Surrogate-model predictions

film of fcc copper (111) on rhombohedral Bi4Se3 (0001) by surrogate r2SCAN+rVV10 -> ideal work of separation 1.16 J m-2
film of orthorhombic V2MoO8 (010) on hexagonal zinc sulfide (10-10) by surrogate r2SCAN+rVV10 -> ideal work of separation 0.98 J m-2
film of CrB-type nickel monoboride (010) on rhombohedral CaPdF6 (11-20) by surrogate r2SCAN+rVV10 (remark: this method failed a lab check: work of separation) -> ideal work of separation 1.1 J m-2
film of anti-ThCr2Si2-type Gd2BiO2 (001) on WC-type zirconium monotelluride (10-10) by surrogate r2SCAN+rVV10 -> ideal work of separation 2.06 J m-2
film of hexagonal cobalt (10-10) on cubic calcium telluride (100) by surrogate r2SCAN+rVV10 (remark: this method failed a lab check: work of separation) -> ideal work of separation 1.17 J m-2
film of CsCl-type TbZn (100) on tetragonal Nb3Si (110) by surrogate r2SCAN+rVV10 -> ideal work of separation 3.52 J m-2
film of bcc tungsten (100) on hexagonal niobium nitride (10-10) by surrogate r2SCAN+rVV10 -> ideal work of separation 4.04 J m-2
film of cubic SrMg (100) on rhombohedral KNdTe2 (10-14) by surrogate r2SCAN+rVV10 (remark: this method failed a lab check: work of separation) -> ideal work of separation 0.69 J m-2
film of hexagonal Hf5Al3N (10-10) on bcc tungsten (110) by surrogate r2SCAN+rVV10 -> ideal work of separation 5.01 J m-2
film of orthorhombic Ta5B6 (010) on orthorhombic SrSn (001) by surrogate r2SCAN+rVV10 -> ideal work of separation 2.15 J m-2
R-3 NiTiO3(0001) on F-43m ZnTe(111)A by surrogate r2SCAN+rVV10 -> ideal work of separation 1.1 J m-2
film of cubic thorium mononitride (111) on cubic cadmium telluride (111)B by surrogate r2SCAN+rVV10 (remark: this method failed a lab check: work of separation) -> ideal work of separation 1.76 J m-2
film of CsCl-type NdZn (111) on monoclinic tantalum diarsenide (20-1) by surrogate r2SCAN+rVV10 -> ideal work of separation 2.5 J m-2
C2/m ZnV2O6(001) on I41/amd HfSiO4(110) by surrogate r2SCAN+rVV10 -> ideal work of separation 1.67 J m-2
film of bcc potassium (110) on cubic magnesium germanide (110) by surrogate r2SCAN+rVV10 (remark: this method failed a lab check: work of separation) -> ideal work of separation 0.69 J m-2
film of cubic ruthenium aluminide (110) on tetragonal trinickel phosphide (110) by surrogate r2SCAN+rVV10 -> ideal work of separation 3.55 J m-2
film of cubic TiW (100) [bcc (100)] on tetragonal magnesium fluoride (100) by surrogate r2SCAN+rVV10 (remark: this method failed a lab check: work of separation) -> ideal work of separation 0.93 J m-2
film of tetragonal tungsten disilicide (001) on fcc silver (110) by surrogate r2SCAN+rVV10 -> ideal work of separation 2.26 J m-2
film of cubic cobalt chromite (100) on cubic potassium magnesium fluoride (100) by surrogate r2SCAN+rVV10 -> ideal work of separation 1.15 J m-2
film of tetragonal Nb4O5 (100) on cubic trimolybdenum silicide (100) by surrogate r2SCAN+rVV10 -> ideal work of separation 4.39 J m-2
film of cubic actinium dihydride (110) on orthorhombic Ba2ZnAs2 (110) by surrogate r2SCAN+rVV10 (remark: this method failed a lab check: work of separation) -> ideal work of separation 0.91 J m-2
film of trigonal tantalum hemicarbide (01-11) on cubic strontium oxide (100) by surrogate r2SCAN+rVV10 (remark: this method failed a lab check: work of separation) -> ideal work of separation 0.96 J m-2
gallium (010)/tantalum carbide (001) interface by surrogate r2SCAN+rVV10 (remark: this method has passed no lab check, and failed one on pairs that react) -> ideal work of separation 1.64 J m-2
film of tetragonal strontium disulfide (001) on hexagonal cadmium sulfide (10-10) by surrogate r2SCAN+rVV10 -> ideal work of separation 0.66 J m-2
film of tetragonal dysprosium oxytelluride (101) on trigonal lanthanum oxide (0001) by surrogate r2SCAN+rVV10 -> ideal work of separation 1.07 J m-2
film of tetragonal InGaAs2 (100) [zincblende (110)] on cubic barium stannate (100) by surrogate r2SCAN+rVV10 -> ideal work of separation 1.16 J m-2
sodium (110)/Zr-terminated strontium zirconate (010) interface by surrogate r2SCAN+rVV10 (remark: this method failed a lab check: a work of adhesion's change between two substrates) -> ideal work of separation 0.73 J m-2
Fm-3m Pd(100) on P63/mmc Ru(10-10) by surrogate r2SCAN+rVV10 -> ideal work of separation 4.78 J m-2
P4mm BaTiO3(110) on Ia-3 La2O3(110) by surrogate r2SCAN+rVV10 -> ideal work of separation 1.72 J m-2
Im-3m Na(111) on Fm-3m K2S(111) by surrogate r2SCAN+rVV10 (remark: this method failed a lab check: work of separation) -> ideal work of separation 0.3 J m-2
Pm-3m ZrRu(110) on P42/mnm TiO2(100) by surrogate r2SCAN+rVV10 (remark: this method failed a lab check: work of separation) -> ideal work of separation 2.02 J m-2
film of hexagonal zinc (0001) on orthorhombic Y4C5 (110) by surrogate r2SCAN+rVV10 -> ideal work of separation 1.62 J m-2